Machine-learning estimates, not calculations

crystal & case & theory & remark & transition level above valence band (-1/-2) [eV] \\
\hline
baddeleyite-type HfO$_{2}$ & Be replacing Hf next to vanadium at an interstitial site & ML-predicted HSE06 hybrid DFT & shallow levels aren't counted & 4.8 \\